amorphous Fe48Ni35B11Si6 was studied in ML-r2SCAN (remark: a learned potential made the glass), where its density equals 7.71 g/cm³.